Machine-learning estimates for possibly hypothetical materials

With ML-r2SCAN+rVV10, we obtain for AlSe2 (space group #12) a shear elastic modulus of 17.0 GPa.

Calculations on NiPt2Al6 (space group #164) with ML-r2SCAN meta-GGA yield a shear elastic modulus of 45.0 GPa.

Calculations on Sr6Zr2TiZn8Ir4 (space group #71) with ML-r2SCAN meta-GGA yield a shear elastic modulus of 25.8 GPa.

Calculations on Rb2GeTe3 (space group #82) with ML-r2SCAN+rVV10 yield a shear elastic modulus of 5.8 GPa.